Surrogate-model predictions

Task: estimate the ML-predicted HSE result for the Br_O-Lu_Hf complex in monoclinic HfO2 (P2_1/c).
Answer: binding energy Eb for Br_O^••• + Lu_Hf^• ⇌ (Br_O-Lu_Hf)^•••• (energy released on pairing) 0.78 eV

Task: estimate the ML-estimated HSE result for Ti on Si's site next to interstitial Mn in Si2N2O (Cmc21).
Answer: binding energy Eb for Ti_Si^× + Mn_i^• ⇌ (Ti_Si-Mn_i)^• (energy released on pairing) 0.83 eV

Task: estimate the ML-HSE result for the O_Si-Sn_Si complex in 3C-SiC.
Answer: binding energy Eb for EF at the CBM (energy released on pairing) 0.51 eV

Q: What does ML-estimated HSE give for the N_O-Na_i complex in HfSiO4 (I4_1/amd)?
A: The binding energy Eb for N_O^• + Na_i^• ⇌ (N_O-Na_i)^•• (energy released on pairing) is -0.1 eV.

Q: What does ML-predicted HSE give for the Sn_Ge-Na_i complex in zinc-blende Si0.5Ge0.5 (ordered arrangement of the alloy atoms)?
A: The binding energy Eb for neutral defects (energy released on pairing) is 0.11 eV.

Q: What does estimated HSE give for Ge on Zr's site next to Ni on Zr's site in monoclinic ZrO2 (P21/c)?
A: The binding energy Eb for Fermi level at the host's own trapped hole's level (energy released on pairing) is 0.07 eV.

Q: What does surrogate HSE give for the Sr_Si-Ni_i complex in Si-I?
A: The binding energy Eb for EF at midgap (energy released on pairing) is 0.9 eV.

Q: What does ML-HSE give for F on O's site next to Na on Ga's site in β-Ga2O3 (C2/m)?
A: The binding energy Eb for F_O^• + Na_Ga′′ ⇌ (F_O-Na_Ga)′ (energy released on pairing) is 1.59 eV.

Task: estimate the ML-predicted HSE result for the Ge_Hf-Mg_Hf complex in ordered Hf0.5Zr0.5O2 (Pc) (ordered arrangement of the alloy atoms).
Answer: binding energy Eb for neutral defects (energy released on pairing) 0.94 eV

Task: estimate the ML-estimated HSE result for the Al_Ge-In_Ge complex in diamond-cubic Ge (Fd-3m).
Answer: binding energy Eb for neutral defects (energy released on pairing) -0.12 eV

Q: What does ML-HSE give for the La_In-Mg_In complex in CuAu-I ordered In0.5Ga0.5As (P-4m2) (ordered arrangement of the alloy atoms)?
A: The binding energy Eb for EF at midgap (energy released on pairing) is 0.01 eV.

Task: estimate the ML-HSE result for the Zn_In-Cl_i complex in bixbyite In2O3.
Answer: binding energy Eb for Zn_In^× + Cl_i^• ⇌ (Zn_In-Cl_i)^• (energy released on pairing) 0.62 eV

Q: What does ML-estimated HSE give for Cl on O's site next to Re on Mg's site in MgO (Fm-3m)?
A: The binding energy Eb for Cl_O^• + Re_Mg^• ⇌ (Cl_O-Re_Mg)^•• (energy released on pairing) is -0.37 eV.

Task: estimate the ML-predicted HSE result for the Be_Al-Sc_Al complex in wurtzite AlN (P6_3mc).
Answer: binding energy Eb for Be_Al^× + Sc_Al^× ⇌ (Be_Al-Sc_Al)^× (energy released on pairing) 0.12 eV

Task: estimate the estimated HSE result for the C_O-Sb_Si complex in alpha-quartz SiO2 (P3_221).
Answer: binding energy Eb for C_O^•• + Sb_Si^• ⇌ (C_O-Sb_Si)^••• (energy released on pairing) -0.22 eV

Task: estimate the estimated HSE result for the P_S-Sn_W complex in tungstenite (WS2) (P6_3/mmc).
Answer: binding energy Eb for P_S′ + Sn_W^× ⇌ (P_S-Sn_W)′ (energy released on pairing) 0.22 eV

Q: What does ML-HSE give for the C_Ge-Si_Ge complex in α-quartz GeO2?
A: The binding energy Eb for C_Ge^• + Si_Ge^× ⇌ (C_Ge-Si_Ge)^• (energy released on pairing) is 0.2 eV.

Task: estimate the surrogate HSE result for the Se_O-F_i complex in cubic Y2O3 (Ia-3).
Answer: binding energy Eb for Se_O^•• + F_i′ ⇌ (Se_O-F_i)^• (energy released on pairing) 1.93 eV

Task: estimate the ML-predicted HSE result for the Ge_Zn-P_O complex in InGaZnO4 (P2/m) (ordered arrangement of the alloy atoms).
Answer: binding energy Eb for Ge_Zn^•• + P_O′ ⇌ (Ge_Zn-P_O)^• (energy released on pairing) 1.25 eV

Task: estimate the surrogate HSE result for the Ba_Si-Zr_Si complex in β-Si3N4.
Answer: binding energy Eb for Ba_Si′ + Zr_Si^× ⇌ (Ba_Si-Zr_Si)′ (energy released on pairing) 0.56 eV

Q: What does ML-predicted HSE give for Sr on Zn's site next to Y on Zn's site in wurtzite ZnO (P63mc)?
A: The binding energy Eb for EF at the VBM (energy released on pairing) is -0.01 eV.

Q: What does ML-predicted HSE give for the Ge_In-Ge_In complex in ZB InP?
A: The binding energy Eb for Ge_In^• + Ge_In^• ⇌ (Ge_In-Ge_In)^•• (energy released on pairing) is -0.35 eV.

Task: estimate the ML-predicted HSE result for the C_Zr-Ti_Si complex in zircon-type ZrSiO4.
Answer: binding energy Eb for neutral defects (energy released on pairing) 0.84 eV

Q: What does surrogate HSE give for the Ni_La-Va_O complex in hexagonal La2O3?
A: The binding energy Eb for Ni_La′ + Va_O^• ⇌ (Ni_La-Va_O)^× (energy released on pairing) is 0.83 eV.

Q: What does surrogate HSE give for Hf on Ga's site next to interstitial F in wurtzite GaN (P63mc)?
A: The binding energy Eb for Hf_Ga^• + F_i^× ⇌ (Hf_Ga-F_i)^• (energy released on pairing) is 0.58 eV.

Task: estimate the ML-HSE result for the Ta_Mo-N_i complex in 2H-MoS2 (P6_3/mmc).
Answer: binding energy Eb for Ta_Mo′ + N_i^• ⇌ (Ta_Mo-N_i)^× (energy released on pairing) 0.78 eV

Task: estimate the ML-predicted HSE result for the Si_Zn-Zr_Zn complex in zinc-blende ZnS.
Answer: binding energy Eb for Si_Zn^× + Zr_Zn^× ⇌ (Si_Zn-Zr_Zn)^× (energy released on pairing) 0.52 eV

Q: What does ML-HSE give for the Ti_Al-Fe_i complex in sapphire (Al2O3)?
A: The binding energy Eb for Ti_Al′ + Fe_i^× ⇌ (Ti_Al-Fe_i)′ (energy released on pairing) is 0.81 eV.

Task: estimate the ML-predicted HSE result for Al on B's site next to As on N's site in h-BN (P63/mmc).
Answer: binding energy Eb for EF at midgap (energy released on pairing) 0.21 eV

Q: What does ML-estimated HSE give for F on O's site next to Sr on La's site in rhombohedral LaAlO3 (R-3c)?
A: The binding energy Eb for F_O^• + Sr_La′ ⇌ (F_O-Sr_La)^× (energy released on pairing) is 0.23 eV.

Task: estimate the ML-estimated HSE result for the In_Sc-Mg_Sc complex in cubic Sc2O3.
Answer: binding energy Eb for In_Sc^× + Mg_Sc′ ⇌ (In_Sc-Mg_Sc)′ (energy released on pairing) 0.03 eV

Q: What does estimated HSE give for the F_i-Li_i complex in zinc-blende AlAs (F-43m)?
A: The binding energy Eb for F_i^• + Li_i^• ⇌ (F_i-Li_i)^•• (energy released on pairing) is -0.11 eV.